Approximate values: calculated results with some random noise added.

The approximate r2SCAN meta-GGA functional places the migration barrier (within the (0 0 1) plane) for Sb_{i} migration in WS2 (P63/mmc, bulk 2H, neutral, unpaired electrons: 1) (remark: r2SCAN's barrier changed by -0.34 eV from the smaller supercell to the larger, so it may not be converged in the cell's size) at about 0.49 eV.
The approximate r²SCAN+rVV10 with HSE06 band edges result for the hole barrier from the lower sheet into the upper of PtTeS on WTeSe (remark: unreliable, as it has next to no gap; this method failed a lab check: barrier for holes) is about 1.29 eV.
With approximate r2SCAN meta-GGA, the upper bound on the migration barrier (in all three dimensions) for Sb_{i} migration in Ga2O3 (C2/m, β-phase, +5 charge state) (remark: r2SCAN's barrier changed by +0.42 eV from the smaller supercell to the larger, so it may not be converged in the cell's size; In r2SCAN a form with the displaced host atom further from the guest, or the host further rearranged, lies up to 0.7 eV below the lowest compact form; The r2SCAN search in 90 sites also met a path whose top is at only about 1.3 eV) is about 3.63 eV.
Approximate r²SCAN+rVV10 with HSE06 band edges predicts the electron barrier from the lower sheet into the upper for 1L-PtSTe/1L-HfS2 (remark: unreliable, as it has next to no gap) to be 1.1 eV.
Note on the Ge/Hg0.5Zn0.5S0.875Se0.125 heterojunction on a (110) GaAs substrate: hole barrier from the first layer into the second with approximate HSE06 + SOC is 1.3 eV.
Approximate PBE0 predicts the transition level above valence band (+3/+2) for a pair made of an yttrium-for-lanthanum substitution and a nitrogen-for-oxygen substitution (Y_{La}–N_{O}) in hexagonal La2O3 (remark: the host may rearrange around N_O–Y_La(+3); the host may rearrange around N_O–Y_La(+2)) to be about 1.65 eV.
System: a pair made of an oxygen monovacancy and a carbon-for-oxygen substitution (V_{O}–C_{O}) in alpha-quartz SiO2 (remark: the host may rearrange around C_O–v_O(+4); C_O–v_O(+4) may not be converged); functional: approximate HSE06 hybrid DFT; binding energy (positive if they attract) (C_O(+2) + v_O(+2) → C_O–v_O(+4)): -1.85 eV.
Turning to the amorphous HfO2–crystalline MoZn interface, with 4.5 interfacial O atoms per nm² (remark: a learned potential made the glass), the approximate r2SCAN meta-GGA unrelaxed work of separation amounts to about 2.4 J/m².
System: 1L-LaOBr/1L-MoTeS (remark: this method failed a lab check: barrier for holes); functional: approximate r²SCAN+rVV10 with HSE06 band edges; hole barrier from the lower sheet into the upper: 1.6 eV.
Evaluating the binding energy (positive if they attract) (between neutral defects) for a pair made of a native nitrogen interstitial and an oxygen-for-nitrogen substitution (N_{i}–O_{N}) in wurtzite AlN (P63mc) with approximate HSE06 hybrid DFT gives 4.39 eV.
